Compound & Method & Remark & Static relative permittivity \\
\hline
amorphous GaGeTeS (atomic ratio Ga:Ge:Te:S = 12:39:26:23) & ML-r2SCAN meta-GGA & a learned potential made the glass & 22.4 \\
amorphous Co48Y47Al5 oxide & ML-r2SCAN meta-GGA & a learned potential made the glass & 16.8 \\
amorphous Nb–Te–Si–Y–O–N (16.3 at.% Nb, 12.3 at.% Te, 3.3 at.% Si, 1.3 at.% Y, 52 at.% O and 14.7 at.% N) & ML-r2SCAN meta-GGA & a learned potential made the glass & 22.7 \\
amorphous In49Ga33Zr18 oxide & ML-r2SCAN meta-GGA & a learned potential made the glass & 16.0 \\
amorphous GeAsSe (atomic ratio Ge:As:Se = 7:24:69) & ML-r2SCAN meta-GGA & a learned potential made the glass & 9.6 \\
amorphous N52P29Al19 oxide & ML-r2SCAN meta-GGA & a learned potential made the glass & 6.12 \\
amorphous Si80Y14Zr6 oxide & ML-r2SCAN meta-GGA & a learned potential made the glass & 5.83 \\
amorphous GeTeS (atomic ratio Ge:Te:S = 44:29:27) & ML-r2SCAN meta-GGA & a learned potential made the glass & 21.2 \\
amorphous NbLaSbSe (atomic ratio Nb:La:Sb:Se = 40:20:12:28) & ML-r2SCAN meta-GGA & a learned potential made the glass & 21.1 \\
amorphous ZrSiSe (atomic ratio Zr:Si:Se = 27:15:58) & ML-r2SCAN meta-GGA & a learned potential made the glass & 15.1 \\
amorphous Si–Al–O–N (28.3 at.% Si, 12.1 at.% Al, 29.2 at.% O and 30.4 at.% N) & ML-r2SCAN meta-GGA & a learned potential made the glass & 7.5 \\
amorphous GeSiTe (atomic ratio Ge:Si:Te = 19:13:68) & ML-r2SCAN meta-GGA & a learned potential made the glass & 18.7 \\
amorphous Al71Cu29 oxide & ML-r2SCAN meta-GGA & a learned potential made the glass & 9.7 \\
amorphous Ge$_{18.3}$Hf$_{9.7}$Ti$_{5.3}$O$_{66.7}$ & ML-r2SCAN meta-GGA & a learned potential made the glass & 11.3 \\
amorphous As31Ge18Sb10Se41 & ML-r2SCAN meta-GGA & a learned potential made the glass & 14.5 \\
amorphous Ti62B25S13 oxide & ML-r2SCAN meta-GGA & a learned potential made the glass & 15.7 \\